# Values estimated by a neural network for possibly hypothetical materials

compound	symmetry	system	method	remark	result
rock salt-structured NaCl(110) covered by CuZn(110)	-	-	ML-r2SCAN+rVV10	this method failed a lab check	W_sep 0.42 J/m^2
Ra₂PuO₂(SiO₄)₂	C2/m, no. 12	-	ML-r2SCAN+U	-	estimated band-gap energy 1.75 eV
Bi₂ScO₄Cl	C2/m, no. 12	-	ML-HSE	-	estimated band-gap energy 3.30 eV
Ba₃CaCo₄S₄O₄	Cmcm, no. 63	substitutional Si on the O site, in the growth limit that most favours this defect	ML-r2SCAN with HSE06 band edges	further charges may be stable	E_form (EF at midgap) 5.49 eV